Values estimated by a neural network for materials that may not exist (not simulated directly)

We ran ML-r²SCAN on a-GaGeSe (atomic ratio Ga:Ge:Se = 18:10:72) (remark: a learned potential made the glass) and found that its static relative permittivity ε$_r$ is 10.

We ran ML-r²SCAN on SiO$_2$/HfO$_2$ (amorphous, oxide dipole layer with Mg/Po = 75/25) (remark: a learned potential made the glass; this method failed a lab check; the HfO2 is largely crystalline) and found that its ΔVt is -0.64 V.

When a-Ge$_{15.9}$Sn$_{11.7}$In$_{6.9}$O$_{65.5}$ is calculated with ML-r2SCAN+rVV10 (remark: a learned potential made the glass), the modulus of elasticity is 93 GPa.

We ran ML-r²SCAN on the titanium vanadium oxide TiVO$_4$ (P2/m, No. 10) and found that its hole effective mass is 4 m0.

When the (20$\bar{1}$) surface plane of K$_3$SbNb$_2$B$_6$O$_{18}$ (Pc, No. 7) is calculated with ML-r²SCAN, the valence band maximum below the vacuum level is 5.9 eV.

When Mo3Fe2C (P4132) is calculated with ML-r²SCAN (remark: without LO-TO splitting), the highest-frequency Γ mode without LO–TO splitting is 635 cm-1.

When HfCoRhGa (F-43m) is calculated with ML-r²SCAN, the plasma frequency is 3.5 eV.

When double-layer SnAs$_2$S$_4$ is calculated with ML-r2SCAN+rVV10 (remark: this method failed a lab check), the ideal work of separation is 0.30 J/m2.

We ran ML-r2SCAN with HSE06 band edges on the YIn$_3$/diamond (110) metal-semiconductor junction (remark: this method failed a lab check) and found that its n-type Schottky barrier is 4.1 eV.

When the NbRh$_3$/InAlAs$_2$ (110) metal-semiconductor junction is calculated with ML-r²SCAN, the γ$_{int}$ is 0.6 J/m2.

We ran ML-r2SCAN+U on Mn$_3$Ga$_3$TiSbO$_{12}$ (R3, No. 146) and found that its shear modulus G is 75 GPa.

When the (001) surface plane of actinium chromium oxide AcCrO$_4$ (I4$_1$/amd, No. 141) (from the bulk band edges) is calculated with ML-r2SCAN+U, the valence band maximum below the vacuum level is 5.1 eV.

When the (110) surface plane of cadmium indium hafnium nitride CdIn$_2$HfN$_4$ (Pmn2$_1$, No. 31) is calculated with ML-r²SCAN, the valence band maximum below the vacuum level is 5.2 eV.

When Li$_3$OF (Pnma, No. 62) is calculated with ML-r2SCAN+rVV10, the estimated electronic band gap is 5.7 eV.

When the t-ZrO$_2$ (001)/CaF$_2$ (111) interface is calculated with ML-r2SCAN+rVV10 with HSE06 band edges, the valence-band offset (ZrO$_2$ minus CaF$_2$) is 1.9 eV.

We ran ML-r2SCAN+rVV10 on Sr$_4$Ho$_4$AgCu$_2$AuPu$_6$Se$_6$ (Pm, No. 6) (remark: 4f levels left out) and found that its estimated electronic band gap is 0.0 eV.

When amorphous N64H36 at 2.391 g/cm³ is calculated with ML-r2SCAN+rVV10 (remark: a learned potential made the glass), the modulus of elasticity is 207 GPa.

When an Al$_x$Ga$_{1-x}$P (x = 0.75)/GaAs$_{1-x}$P$_x$ (x = 0.0625) heterostructure, pseudomorphic on In$_{0.75}$Ga$_{0.25}$P(110) is calculated with ML-HSE06+SOC (remark: this method failed a lab check), the valence-band offset (Al$_{0.75}$Ga$_{0.25}$P minus GaAs$_{0.9375}$P$_{0.0625}$) is -0.7 eV.

When Sc2Cr2N3 (C2/m) is calculated with ML-r2SCAN, quasi-harmonic to first order, the α$_V$/3 at 300 K (r2SCAN) is 7 ppm/K.

When an In$_{0.75}$Ga$_{0.25}$As$_{0.5625}$P$_{0.4375}$/AlP heterostructure, pseudomorphic on InSb(001) is calculated with ML-HSE06+SOC (remark: this method failed a lab check), the conduction-band offset (AlP minus In$_{0.75}$Ga$_{0.25}$As$_{0.5625}$P$_{0.4375}$) is 0.3 eV.

When R-3m Bi(01-12) on P-4m2 AlInAs2(100) [zincblende (110)] is calculated with ML-r2SCAN+rVV10 with HSE06 band edges (remark: this method failed a lab check), the n-type Schottky barrier is 0.8 eV.

We ran ML-r²SCAN on the lanthanum tantalum arsenide LaTaAs$_2$ (Pnma, No. 62) and found that its formation energy is -1.1 eV atom⁻¹.

We ran ML-r2SCAN with hybrid band edges on a 1L-WS$_2$ channel with an a-Mg$_{0.6}$Ta$_{0.4}$O$_{1.6}$ dielectric (remark: a learned potential made the glass; this method failed a lab check) and found that its conduction-band offset (Mg$_{0.6}$Ta$_{0.4}$O$_{1.6}$ minus WS$_2$) is 2.1 eV.

When a solid solution of lithium in titanium at a temperature of 900 K is calculated with ML-r²SCAN, the intergranular segregation free energy is -0.2 eV.